Estimated by a model fitted to DFT

Compound & Space group & Case & Method & Remark & Result \\
\hline
hexagonal BeO & P6$_3$mc & W$_\text{i}$ diffusion, wurtzite, q = 0 & ML-predicted r2SCAN & - & migration barrier 1.84 eV \\
monoclinic HfO$_2$ & - & lutetium atom occupying a hafnium lattice site next to the nickel interstitial & ML-HSE06 & shallow levels aren't counted & (2-/3-) defect level above the top of the valence band 5.66 eV \\
hexagonal CSi & P6$_3$mc & V$_\text{Si}$-mediated Sr$_\text{Si}$ diffusion, 4H, q = 0 & ML-r2SCAN & - & migration barrier 4.95 eV \\
2H-AlN & - & silicon atom occupying an aluminum lattice site next to the cobalt interstitial & ML-predicted HSE06 & - & pair binding energy (neutral pair from neutral constituents, energy released on pairing) 1.43 eV \\
monoclinic O$_2$Zr & P2$_1$/c & B$_\text{i}$ diffusion, monoclinic, q = -1 & ML-estimated HSE06 & - & migration barrier 1.83 eV \\
bixbyite In2O3 & Ia-3 & Se on O's site next to interstitial O & ML-HSE06 & shallow levels aren't counted & (5+/2+) defect level below the bottom of the conduction band 1.86 eV \\
cubic CaF$_2$ & Fm-3m & arsenic atom occupying a fluorine lattice site next to a tellurium atom occupying a fluorine lattice site & estimated HSE06 & - & pair binding energy (neutral pair from neutral constituents, energy released on pairing) 2.78 eV \\
anatase O$_2$Ti & I4$_1$/amd & gallium atom occupying a titanium lattice site next to an yttrium atom occupying a titanium lattice site & ML-HSE06 & - & pair binding energy ((Ga$_\text{Ti}$–Y$_\text{Ti}$)[2-] from Ga$_\text{Ti}$[-] + Y$_\text{Ti}$[-], energy released on pairing) -0.05 eV \\
diamond cubic Si & Fd-3m & substitutional carbon impurity next to a substitutional palladium impurity & estimated HSE06 & - & pair binding energy ((C$_\text{Si}$–Pd$_\text{Si}$)[0] from C$_\text{Si}$[0] + Pd$_\text{Si}$[0], energy released on pairing) 0.62 eV \\
cubic O$_3$Y$_2$ & - & carbon atom occupying an oxygen lattice site next to the carbon interstitial & ML-HSE06 & shallow levels aren't counted & acceptor ionization energy (0/-) 4.29 eV \\
cubic Mo & Im-3m & V$_\text{Mo}$-mediated B$_\text{Mo}$ diffusion, bcc & ML-r2SCAN & - & migration barrier 1.41 eV \\
NiSi2 & Fm-3m & Lu migration by the vacancy mechanism, fluorite-type, on Ni's site, paired with a vacancy of Ni & ML-r2SCAN & - & migration barrier 3.23 eV \\
beta-Ga2O3 & C2/m & Li on Ga's site next to Nb on Ga's site & surrogate HSE06 & - & pair binding energy ((Li$_\text{Ga}$–Nb$_\text{Ga}$)[+] from Li$_\text{Ga}$[-] + Nb$_\text{Ga}$[2+], energy released on pairing) 1.38 eV \\
zinc-blende InP & - & carbon atom occupying a phosphorus lattice site next to a calcium atom occupying an indium lattice site & estimated HSE06 & - & pair binding energy ((C$_\text{P}$–Ca$_\text{In}$)[2+] from C$_\text{P}$[-] + Ca$_\text{In}$[-] + 4 h⁺, energy released on pairing) 0.18 eV \\
α-quartz O$_2$Si & P3$_2$21 & tellurium atom occupying an oxygen lattice site next to a zirconium atom occupying a silicon lattice site & surrogate HSE06 & - & pair binding energy ((Te$_\text{O}$–Zr$_\text{Si}$)[3+] from Te$_\text{O}$[2+] + Zr$_\text{Si}$[0] + h⁺, energy released on pairing) 2.77 eV \\
zinc-blende ZnSe & F-43m & B on Zn's site next to Si on Se's site & ML-predicted HSE06 & shallow levels aren't counted & acceptor ionization energy (0/-) 1.07 eV \\